Estimates, from a fitted model

For each compound: ML-estimated band-gap energy [eV]; ML-estimated formation enthalpy [eV/atom]; ML-estimated Debye temperature [K]
In₃As₁.₆P₁.₄: 0.84, -0.33, 265
Ag2CdGeSe4: 1.42, -0.35, 179
CsRhSe₃: 1.06, -0.73, 153
FeO₃Pb: 1.44, -1.41, 327
B₀.₃₁Al₁.₆₉HgSe₄: 2.35, -0.73, 218
Al₀.₀₁Ga₁.₉₉Ru: 0.35, -0.43, 447
CrAg2.7Ba0.3FO4: 1.95, -1.33, 209
As₂CoS₄: 1.53, -0.30, 235
Na₇Nd₃Se₈: 2.39, -1.67, 232
SrRh2Ge4S6: 1.14, -0.77, 339
NiC2(SeN)2: 2.23, 0.26, 215
O₃YbZr: 1.99, -3.68, 480
CaK₂O₆Se₂: 5.19, -1.89, 315
P₄S₁₆Sm₂Sr₃: 3.11, -1.35, 265
In₀.₉₄Sb₁.₀₆Te₀.₃: 0.34, -0.19, 181
Ga₄O₇Se₄Sn₅: 1.71, -1.32, 249